Machine-learning estimates, not calculations

ML-r²SCAN+rVV10 predicts that a V3Sn(111) [Pm-3n]/Co2AlSi2(0001) [P-3m1] junction has a work per unit area to separate the interface into two free surfaces of 4.54 J/m^2.
ML-r²SCAN+rVV10 predicts that Pnma Ca3SiO(001) on I41/amd ScVO4(101) has a work per unit area to separate the interface into two free surfaces of 1.79 J/m^2.
ML-r²SCAN+rVV10 gives a SrGa4(101) [I4/mmm]/LaOBr(001) [P4/nmm] junction (remark: this method failed a lab check: work of separation) a work per unit area to separate the interface into two free surfaces of 0.5 J/m^2.
ML-r²SCAN+rVV10 predicts that a ScTe(10-10) [P63/mmc]/Ru(0001) [P63/mmc] junction has a work per unit area to separate the interface into two free surfaces of 1.75 J/m^2.
ML-r²SCAN+rVV10 gives Fm-3m TbTe(100) on Pm-3m LaPb3(100) a work per unit area to separate the interface into two free surfaces of 0.94 J/m^2.
ML-r²SCAN+rVV10 predicts that Cmmm Ta5B6(010) on P-4m2 CdZnTe2(100) [zincblende (110)] (remark: this method failed a lab check: work of separation) has a work per unit area to separate the interface into two free surfaces of 1.25 J/m^2.
ML-r²SCAN+rVV10 predicts that a TiSe2(0001) [P-3m1]/FeNi3(111) [Pm-3m] junction has a work per unit area to separate the interface into two free surfaces of 1.54 J/m^2.
ML-r²SCAN+rVV10 predicts that a Pm(0001) [P63/mmc]/Ar(110) [Fm-3m] junction (remark: this method failed a lab check: work of separation) has a work per unit area to separate the interface into two free surfaces of 0.25 J/m^2.
ML-r²SCAN+rVV10 predicts that a ScVO4(100) [I41/amd]/BiPO4(0001) [P3121] junction has a work per unit area to separate the interface into two free surfaces of 0.86 J/m^2.
ML-r²SCAN+rVV10 gives a ZrSi(001) [Cmcm]/ScRh3(111) [Pm-3m] junction a work per unit area to separate the interface into two free surfaces of 4.02 J/m^2.
ML-r²SCAN+rVV10 predicts that a ZrSiSe(001) [P4/nmm]/Ru7B3(10-10) [P63mc] junction has a work per unit area to separate the interface into two free surfaces of 1.66 J/m^2.
ML-r²SCAN+rVV10 predicts that an Au(111) [Fm-3m]/BaAg5(10-10) [P6/mmm] junction has a work per unit area to separate the interface into two free surfaces of 2.05 J/m^2.